Estimated by a model fitted to DFT

We ran ML-HSE06 on the Al-on-Zr substitution paired with Be at a site normally held by Zr at nearest-neighbour distance in monoclinic ZrO2 (remark: shallow levels aren't counted) and found that its E(0/-1) − E_VBM is 1.28 eV.
We ran ML-predicted HSE06 on Li at an Al site beside substitutional Ag on the Al sublattice in α-Al2O3 (remark: shallow levels aren't counted) and found that its thermodynamic -1/-2 level above the valence band is 1.73 eV.
We ran surrogate HSE06 on Na substituting for Al adjacent to one Na atom in place of a host Al atom in w-AlN (remark: shallow levels aren't counted) and found that its location of ε(0/-1) above the valence band edge is 1.6 eV.
We ran ML-predicted HSE06 on a single Mo atom replacing Hf and Ti occupying one Hf site side by side in monoclinic HfO2 (remark: shallow levels aren't counted) and found that its transition level for 0/-1 relative to the VBM is 3.72 eV.
We ran ML-predicted HSE06 on an extra O atom between lattice sites and substitutional Sb on the C site side by side in 4H-SiC (remark: shallow levels aren't counted) and found that its thermodynamic +1/-1 level above the valence band is 1.93 eV.